Surrogate-model predictions

tetragonal KGa₃(112) covered by cubic HoTl(100) was studied in ML-r2SCAN+rVV10 (remark: this method failed a lab check: work of separation), where its work of separation W_sep equals 2.04 J/m². P6/mmm FeSn(10-10) on P63/mmc TaS2(0001) was studied in ML-r2SCAN+rVV10, where its work of separation W_sep equals 1.15 J/m². Within ML-r2SCAN+rVV10, cubic Mo(110) covered by orthorhombic Ag₃Sn(021) is found to have a work of separation W_sep of 2.99 J/m². Within ML-r2SCAN+rVV10, Fm-3m Pt(100) on Pm-3m NiAl(110) is found to have a work of separation W_sep of 4.66 J/m². Within ML-r2SCAN+rVV10, tetragonal BaO₂(001) covered by cubic Si(110) is found to have a work of separation W_sep of 3.44 J/m². hexagonal Mg(101̄0) covered by cubic CoSi₂(111) was studied in ML-r2SCAN+rVV10, where its work of separation W_sep equals 2.05 J/m². Within ML-r2SCAN+rVV10, cubic InP(111)A covered by hexagonal HfB₂(0001) (remark: this method failed a lab check: work of separation) is found to have a work of separation W_sep of 3.16 J/m². Within ML-r2SCAN+rVV10, Sr(111) bonded to MgF₂(110) (remark: this method failed a lab check: a work of adhesion's change between two substrates) is found to have a work of separation W_sep of 0.51 J/m². Within ML-r2SCAN+rVV10, Ga(010) on LaScO3(100) (orthorhombic perovskite structure) (remark: this method failed a lab check: a work of adhesion's change between two substrates) is found to have a work of separation W_sep of 1.18 J/m². trigonal SrMg₂Bi₂(101̄1) covered by cubic Pt(100) was studied in ML-r2SCAN+rVV10 (remark: this method failed a lab check: work of separation), where its work of separation W_sep equals 2.54 J/m². Within ML-r2SCAN+rVV10, Sn(100) bonded to Bi₂O₃(010) (remark: this method failed a lab check: a work of adhesion's change between two substrates) is found to have a work of separation W_sep of 0.57 J/m². trigonal SrSb₂O₆(101̄1) covered by hexagonal Ru(0001) was studied in ML-r2SCAN+rVV10 (remark: this method failed a lab check: work of separation), where its work of separation W_sep equals 1.78 J/m². cubic ScAl₃(100) covered by hexagonal YCu₅(101̄0) was studied in ML-r2SCAN+rVV10, where its work of separation W_sep equals 2.98 J/m². Within ML-r2SCAN+rVV10, tetragonal Ba₄Sb₂O(001) covered by hexagonal AuSn(0001) (remark: this method failed a lab check: work of separation) is found to have a work of separation W_sep of 1.45 J/m². Within ML-r2SCAN+rVV10, tetragonal Cu₂ZnSnS₄(100) covered by tetragonal InGaP₂(001) [zincblende (100)] is found to have a work of separation W_sep of 1.26 J/m². cubic MgTe₂(110) covered by tetragonal Y₂BiO₂(101) was studied in ML-r2SCAN+rVV10 (remark: this method failed a lab check: work of separation), where its work of separation W_sep equals 1.66 J/m².